Surrogate-model predictions

- I4/mmm Pt$_{2}$Si(112) grown on R-3m PtCoO$_{2}$(01-12): ML-estimated r²SCAN+rVV10 interfacial work of separation 2.04 J/m2
- Cmc21 Si2N2O(100) on P63/mmc LiO(0001): ML-estimated r²SCAN+rVV10 interfacial work of separation 1.16 J/m2
- Cmcm SrSn(111) grown on P4$_{2}$/mnm Ti$_{2}$N(111): ML-estimated r²SCAN+rVV10 interfacial work of separation 2.15 J/m2
- P6$_{3}$/mmc Be(10-11) grown on Pm-3m RbAu(110): ML-estimated r²SCAN+rVV10 (remark: this method failed a lab check: work of separation) interfacial work of separation 1.33 J/m2
- Ti(0001) bonded to FeB-structured HfSi(210): ML-estimated r²SCAN+rVV10 (remark: this method has passed no lab check, and failed one on pairs that react) interfacial work of separation 3.85 J/m2
- AgMg(110) bonded to rock salt-structured TiN(001): ML-estimated r²SCAN+rVV10 (remark: this method has passed no lab check, and failed one on pairs that react) interfacial work of separation 1.17 J/m2
- Pm-3m TaIr$_{3}$(111) grown on Pm-3m CsPbF$_{3}$(110): ML-estimated r²SCAN+rVV10 (remark: this method failed a lab check: work of separation) interfacial work of separation 1.15 J/m2
- Pm-3m TmMg(110) on Pnma HfSi(110): ML-estimated r²SCAN+rVV10 interfacial work of separation 2.65 J/m2
- Fm-3m NiSi2(111) on P63/mmc C(0001): ML-estimated r²SCAN+rVV10 interfacial work of separation 0.29 J/m2
- P63/mmc PtSn(10-10) on Fm-3m Rh(111): ML-estimated r²SCAN+rVV10 interfacial work of separation 2.77 J/m2
- P6$_{3}$/mmc Re(10-11) grown on I4$_{1}$/amd ScVO$_{4}$(110): ML-estimated r²SCAN+rVV10 (remark: this method failed a lab check: work of separation) interfacial work of separation 2.14 J/m2
- Fm-3m Au(111) grown on P4/mmm PdHg(101): ML-estimated r²SCAN+rVV10 interfacial work of separation 2.3 J/m2
- P6$_{3}$/mmc ZrNi$_{3}$(10-10) grown on C2/m TaAs$_{2}$(20-1): ML-estimated r²SCAN+rVV10 interfacial work of separation 3.5 J/m2
- Ca(001) bonded to orthorhombic perovskite-structured LaGaO$_{3}$(120): ML-estimated r²SCAN+rVV10 (remark: this method failed a lab check: a work of adhesion's change between two substrates) interfacial work of separation 1.79 J/m2
- I4/mmm WSi$_{2}$(101) grown on I4/mmm VNi$_{3}$(101): ML-estimated r²SCAN+rVV10 interfacial work of separation 4.7 J/m2
- Pm-3m HfRu(110) grown on I4/mcm Zr$_{2}$Si(101): ML-estimated r²SCAN+rVV10 interfacial work of separation 3.39 J/m2
- Pm-3m Ni$_{3}$Ge(111) grown on P6$_{3}$/mmc MoSe$_{2}$(0001): ML-estimated r²SCAN+rVV10 (remark: this method failed a lab check: work of separation) interfacial work of separation 1 J/m2
- Pm-3m YAg(110) grown on P4$_{2}$/mmc PtS(101): ML-estimated r²SCAN+rVV10 (remark: this method failed a lab check: work of separation) interfacial work of separation 2.81 J/m2
- Fm-3m ScSe(100) grown on Fd-3m SrPd$_{2}$(110): ML-estimated r²SCAN+rVV10 interfacial work of separation 1.76 J/m2
- P63/mmc PtSn(10-10) on I-42d CuInS2(101): ML-estimated r²SCAN+rVV10 (remark: this method failed a lab check: work of separation) interfacial work of separation 1.05 J/m2
- CuAu(101) bonded to rock salt-structured TaC(110): ML-estimated r²SCAN+rVV10 (remark: this method has passed no lab check, and failed one on pairs that react) interfacial work of separation 3.51 J/m2
- Fm-3m DyH$_{2}$(111) grown on P6$_{3}$/mmc Mg(0001): ML-estimated r²SCAN+rVV10 interfacial work of separation 1.07 J/m2
- C2/m CuAl(11-2) on Im-3m Na(100): ML-estimated r²SCAN+rVV10 interfacial work of separation 1.15 J/m2
- Im-3m Nb(100) grown on P4/nmm TmOI(001): ML-estimated r²SCAN+rVV10 (remark: this method failed a lab check: work of separation) interfacial work of separation 0.86 J/m2